## non-crystalline Si0.57Sr0.43OxNy (N/(N+O) = 0.4)
ML-r²SCAN results
remark: a learned potential made the glass
energy of formation: -2.34 eV atom⁻¹

## non-crystalline Se49Si51
ML-r2SCAN+D3 results
remark: a learned potential made the glass
energy of formation: -0.29 eV atom⁻¹

## amorphous As70Sc21Ta9 oxynitride with 26% N
ML-r²SCAN results
remark: a learned potential made the glass
energy of formation: -1.90 eV atom⁻¹

## non-crystalline Ge11S58Si31
ML-r2SCAN+D3 results
remark: a learned potential made the glass
energy of formation: -0.46 eV atom⁻¹

## amorphous Sb16As9Se75
ML-r2SCAN+D3 results
remark: a learned potential made the glass
energy of formation: -0.02 eV atom⁻¹

## non-crystalline Y0.41Al0.3Si0.29O1.645
ML-r²SCAN results
remark: a learned potential made the glass
energy of formation: -3.36 eV atom⁻¹

## non-crystalline As32Ga17Ge10Se41
ML-r2SCAN+D3 results
remark: a learned potential made the glass
energy of formation: -0.22 eV atom⁻¹

## non-crystalline Si0.98Y0.02OxNy (N/(N+O) = 0.37)
ML-r²SCAN results
remark: a learned potential made the glass
energy of formation: -2.12 eV atom⁻¹

## non-crystalline Ge8Sb23Se69
ML-r2SCAN+D3 results
remark: a learned potential made the glass
energy of formation: -0.13 eV atom⁻¹

## non-crystalline As20Ge13Se54Si13
ML-r2SCAN+D3 results
remark: a learned potential made the glass
energy of formation: -0.18 eV atom⁻¹

## non-crystalline As16S70Sb14
ML-r2SCAN+D3 results
remark: a learned potential made the glass
energy of formation: -0.06 eV atom⁻¹

## non-crystalline Sc0.53Si0.39Y0.08O1.695
ML-r²SCAN results
remark: a learned potential made the glass
energy of formation: -3.37 eV atom⁻¹

## non-crystalline Y0.48Si0.42Ti0.1O1.76
ML-r²SCAN results
remark: a learned potential made the glass
energy of formation: -3.38 eV atom⁻¹

## amorphous As66Mg29Ta5 oxynitride with 35% N
ML-r²SCAN results
remark: a learned potential made the glass
energy of formation: -1.65 eV atom⁻¹

## non-crystalline Si0.57Al0.43OxNy (N/(N+O) = 0.29)
ML-r²SCAN results
remark: a learned potential made the glass
energy of formation: -2.38 eV atom⁻¹

## non-crystalline Ge16S17Sb9Si22Te36
ML-r2SCAN+D3 results
remark: a learned potential made the glass
energy of formation: -0.08 eV atom⁻¹